Output of a DFT surrogate for materials that may not exist (not calculations).

## copper indium sulfide (CuIn5S8) [Pc, #7]
ML-r2SCAN results
estimated energy band gap: 0.7 eV

## Zr4VMg3PO11 [P2_1, #4]
ML-r2SCAN results
estimated energy band gap: 0.8 eV